Surrogate-model predictions

Q: What does estimated HSE06 give for C at an O site next to an extra, interstitial Na atom in polar orthorhombic HfO2 (remark: shallow levels aren't counted)?
A: The ε(+7/+5) above the valence band maximum is 2.14 eV.